Estimates, from a fitted model

For each compound: ML-estimated bandgap [eV]; ML-estimated formation enthalpy [eV per atom]; ML-estimated shear modulus μ [GPa]; ML-estimated static relative permittivity; ML-estimated melting point [K]
CsF$_{0.15}$Br$_{0.85}$O$_{4}$: 4.6 -0.56 6.5 5.5 530
RbAlZn$_{2}$Se$_{4}$: 3.0 -1.11 16.1 8.4 1300
P6$_{3}$/mmc Mo$_{0.02}$W$_{0.98}$S$_{2}$: 2.0 -0.90 42.5 11.1 1700
Ibam K$_{2}$Zn$_{0.97}$Cd$_{0.03}$Te$_{2}$: 2.9 -1.00 8.6 8.2 1000
CaWNO2: 1.2 -2.12 103 27.1 1900
WS$_{0.9}$Se$_{1.1}$: 1.8 -0.76 40.4 11.9 1600
Cs$_{2}$Hg$_{3}$Te$_{4}$: 1.8 -0.61 9.5 13.4 900
RbPr$_{2}$Br$_{5}$: 1.3 -2.12 9.4 8.5 960
P2₁/c KFeBr₄: 2.1 -1.16 5.3 6.7 610
C2/c Co$_{3}$LiSn$_{2}$O$_{6}$: 1.7 -1.53 40.5 15.3 1300
Gd$_{2}$EuBrO$_{4}$: 2.7 -3.47 41.4 14.9 2000
BaNaInS$_{3}$: 3.2 -1.53 18.8 11.5 1200
Hg$_{13}$Se$_{3}$S$_{17}$: 1.6 -0.19 14.9 20.4 810
Cr(InS2)3: 1.3 -0.77 29.0 18.6 1300
BaO4Pt3: 0.60 -1.19 48.2 13.3 1700
Tl$_{0.5035}$Ag$_{0.0265}$Fe$_{0.54}$Cr$_{2.05}$Se$_{4}$: 0.62 -0.64 28.4 15.9 1300